A fitted model's guesses for possibly hypothetical materials:

ML-DFT-HSE06 run on AlO2Tl [#155] finished: predicted Eg = 3.4 eV
ML-GW (G0W0 from r²SCAN) run on Co2F6Li [#5] finished: predicted Eg = 2.1 eV
ML-DFT-HSE06 run on CrTe4 [#14] finished: predicted Eg = 0.0 eV
ML-DD-r²SCANH with spin-orbit coupling run on AgNaO12V2W2 [#2] finished: predicted Eg = 3.2 eV
ML-DFT-HSE06 run on MgO4Sb2 [#12] finished: predicted Eg = 3.5 eV
ML-DFT-HSE06 run on CaGeO6SrTi [#225] finished: predicted Eg = 4.6 eV
ML-DFT-HSE06 run on F12Na3WY [#123] finished: predicted Eg = 4.9 eV
ML-DD-r²SCANH with spin-orbit coupling run on H26PbC33S2N2O9 [#2] finished: predicted Eg = 4.3 eV
ML-QSGW run on thallium gallium diselenide (TlGaSe2) [#166] finished: predicted Eg = 0.8 eV
ML-DFT-HSE06 run on NiTi2Tl6 [#162] finished: predicted Eg = 0.0 eV
ML-DFT-HSE06 run on AgCu6Zn12 [#148] finished: predicted Eg = 0.0 eV
ML-DFT-HSE06 run on CaCrO12P4 [#15] finished: predicted Eg = 4.0 eV
ML-DFT-HSE06 run on BaIrO8P2 [#12] finished: predicted Eg = 1.7 eV
ML-DFT-HSE06 run on Al2Am2Au8Sn [#63] finished: predicted Eg = 0.0 eV
ML-DFT-HSE06 run on BaBi3Mo3 [#148] finished: predicted Eg = 0.0 eV
ML-DFT-HSE06 run on FeGaLuO7Sb [#91] finished: predicted Eg = 3.7 eV
ML-DFT-HSE06 run on CuGa6N8Sn [#216] finished: predicted Eg = 0.0 eV
ML-DFT-HSE06 run on Ag3Cd3Cu3S12Sb4 [#146] finished: predicted Eg = 1.7 eV
ML-DFT-HSE06 run on Tb16MnSn15O56 [P-1] (remark: 4f levels left out) finished: predicted Eg = 3.9 eV
ML-DFT-HSE06 run on AlCr2Se4 [#227] finished: predicted Eg = 0.0 eV
an ML model of an optimally tuned hybrid with spin-orbit coupling run on Bi3Cs3NNbO4S3 [#129] finished: predicted Eg = 1.3 eV
ML-DFT-HSE06 run on Ga4Ge3Hf2Rb4Zn2 [#2] finished: predicted Eg = 0.0 eV
ML-DD-r²SCANH with spin-orbit coupling run on FrO4Re [#141] finished: predicted Eg = 8.0 eV
ML-G0W0 with spin-orbit coupling run on BiRb3Se6Y2 [#12] finished: predicted Eg = 3.4 eV